Estimates, from a fitted model

# ML-estimated band gap [electronvolts]; ML-estimated mean atomic volume [Å³ per atom]; ML-estimated hardness H [GPa]; ML-estimated bulk modulus [GPa]
NaN2.99O0.01: 4.92 14.6 0.81 18.2
CsSe2S6: 2.14 28 0.77 10.9
AlAs0.49P0.51: 2.17 21 6.8 84
K2C: 1.97 34 0.99 13.9
AgInSSe: 1.60 26 1.42 47.2
Cs5Ge5S12: 3.18 31 1.17 14.1
In1.9Cu0.05S2.95: 2.04 23 2.47 57
Ca3Co2Te4F2O12 (P21/c): 3.18 14.4 3.90 54
CsFeO2: 3.10 18.6 2.51 59
CuSb0.99Sm0.01S2: 1.38 21 2.41 48.1
RbMg2F7 (P2/m): 3.61 13.5 3.28 44.7
Cs2SnI2.27Br3.73: 1.92 39 0.69 10.7
Li0.98Na0.02F: 12.55 8.4 1.01 67
Cu1.6Zn1.25Sn0.7154Si0.2646Se4: 1.26 23 2.50 58
SbCd6Te10: 0.89 33 1.23 29.4
K0.04Tl0.96GaTe2: 0.98 31 1.06 22.0
Al0.85Ga0.15As0.5Sb0.5: 1.54 26 4.71 66
CeScS3: 1.31 22 3.56 85
ErGaS2Se (Cmc21): 2.57 23 3.26 51
CeTl2Sb2Se7: 0.99 29 0.94 29.4
RbGdTe2: 2.32 38 1.17 28.1
Tl6Ni(WO5)2: 2.58 18.0 2.27 40.7
Br0.99CH5I2.01N2Sn: 1.81 19.8 1.02 10.2
CsAsS2: 2.63 32 0.55 12.9